These calculated values have been blurred a little, so none is exact

According to approximate DFT-HSE06, Cd on Ga's site next to interstitial F in wurtzite GaN in P63mc (remark: Cd_Ga–F_i can rearrange into a lower defect) has a double acceptor level (-1/-2) above E<sub>v</sub> of 1.2 eV.
At the approximate DFT-HSE06 level, the vacancy-P pair (VSi–PGe) in zinc blende Si<sub>0.5</sub>Ge<sub>0.5</sub> (atomically ordered alloy) shows a double acceptor level (-1/-2) above E<sub>v</sub> of 1.15 eV.
At the approximate DFT-HSE06 level, the Ta-Ga pair (TaZr–GaZr) in monoclinic ZrO<sub>2</sub> in P2<sub>1</sub>/c shows a donor level (+1/0) above E<sub>v</sub> of 0.59 eV.
At the approximate DFT-HSE06 level, the Ti-N pair (TiSi–NC) in 4H-SiC in P6<sub>3</sub>mc shows a donor level (+1/0) above E<sub>v</sub> of 2.42 eV.
At the approximate DFT-HSE06 level, substitutional Fe on the Ga site (FeGa) in β-Ga<sub>2</sub>O<sub>3</sub> in C2/m shows a donor level (+1/0) above E<sub>v</sub> of 0.75 eV.
At the approximate DFT-HSE06 level, the Mg-Lu pair (MgHf–LuHf) in baddeleyite-type HfO<sub>2</sub> (remark: the host may rearrange around Lu_Hf–Mg_Hf(+2); the host may rearrange around Lu_Hf–Mg_Hf(+1)) shows a double donor level (+2/+1) above E<sub>v</sub> of 0.32 eV.
According to approximate DFT-HSE06, substitutional Li on the Mg site (LiMg) in MgO in Fm-3m has a donor level (+1/0) above E<sub>v</sub> of 0.54 eV.
At the approximate DFT-HSE06 level, the vacancy-F pair (VSi–FO) in sinoite (Si<sub>2</sub>N<sub>2</sub>O) (remark: F_O–v_Si(-3) may not be converged) shows a triple acceptor level (-2/-3) above E<sub>v</sub> of 3.9 eV.
At the approximate DFT-HSE06 level, Al on Si's site next to B on Si's site in HfSiO4 in I41/amd (remark: Al_Si–B_Si can rearrange into a lower defect) shows an acceptor ionization energy (0/-1) of 1.63 eV.
According to approximate DFT-HSE06, S on O's site next to interstitial K in α-quartz SiO2 in P3221 (remark: S_O–K_i(+1) is lower with its parts further apart; the host may rearrange around S_O–K_i(-1)) has a transition level (+1/-1) above E<sub>v</sub> of 6.36 eV.
At the approximate DFT-HSE06 level, the vacancy-F pair (VO–FO) in tetragonal GeO<sub>2</sub> (remark: at or just beyond a band edge in HSE06) shows an acceptor ionization energy (0/-1) of 3.92 eV.
According to approximate DFT-HSE06, the In-Al pair (InGe–AlGe) in diamond-cubic Ge has an acceptor ionization energy (0/-1) of -0.03 eV.
According to approximate DFT-HSE06, the H-Ti pair (H<sub>i</sub>–Ti<sub>Hf</sub>) in ordered Hf<sub>0.5</sub>Zr<sub>0.5</sub>O<sub>2</sub> in Pc (atomically ordered alloy) has a double donor level (+2/+1) above E<sub>v</sub> of 0.57 eV.
According to approximate DFT-HSE06, a missing W atom (VW) in 2H-WS<sub>2</sub> in P6<sub>3</sub>/mmc has an acceptor ionization energy (0/-1) of -0.34 eV.
According to approximate DFT-HSE06, the vacancy-S pair (VAs–SAs) in zinc blende GaAs (remark: the host may rearrange around S_As–v_As(0); S_As–v_As(-1) can rearrange into a lower defect; the host may rearrange around S_As–v_As(-1); S_As–v_As can rearrange into a lower defect) has an acceptor ionization energy (0/-1) of 1.38 eV.
According to approximate DFT-HSE06, the Mg-B pair (MgAl–BAl) in wurtzite AlN in P6<sub>3</sub>mc has a donor level (+1/0) above E<sub>v</sub> of 0.84 eV.
According to approximate DFT-HSE06, the O-La pair (O<sub>i</sub>–La<sub>Al</sub>) in alpha-Al<sub>2</sub>O<sub>3</sub> has a transition level (0/-2) above E<sub>v</sub> of 3.95 eV.
At the approximate DFT-HSE06 level, the vacancy-O pair (VP–OP) in zinc blende GaP (remark: the host may rearrange around O_P–v_P(+2); the host may rearrange around O_P–v_P(0); O_P–v_P can rearrange into a lower defect) shows a transition level (+2/0) above E<sub>v</sub> of 0.48 eV.
According to approximate DFT-HSE06, Al on Sc's site next to a vacancy of O in cubic Sc2O3 in Ia-3 has an acceptor ionization energy (0/-1) of 5.03 eV.
According to approximate DFT-HSE06, the F-Al pair (FO–AlSn) in cassiterite (SnO<sub>2</sub>) has a donor level (+1/0) above E<sub>v</sub> of 0.06 eV.
According to approximate DFT-HSE06, the vacancy-Ti pair (VN–TiSi) in beta-Si<sub>3</sub>N<sub>4</sub> has a double acceptor level (-1/-2) above E<sub>v</sub> of 4.24 eV.
According to approximate DFT-HSE06, Cl on O's site next to N on O's site in Cu2O in Pn-3m (remark: Cl_O–N_O(-1) has rearranged away from the named sites; Cl_O–N_O can rearrange into a lower defect) has an acceptor ionization energy (0/-1) of 1.6 eV.
At the approximate DFT-HSE06 level, the K-Ga pair (KSn–GaSn) in α-SnO shows a transition level (0/-2) above E<sub>v</sub> of 1.34 eV.
According to approximate DFT-HSE06, the vacancy-F pair (VSr–FO) in tetragonal TiSrO<sub>3</sub> (remark: sensitive to the host's soft mode; the perfect host can distort, which the reference lacks; the host may rearrange around F_O–v_Sr(+2); a lower state of F_O–v_Sr(+2) may be missing) has a transition level (+2/-1) above E<sub>v</sub> of 0.62 eV.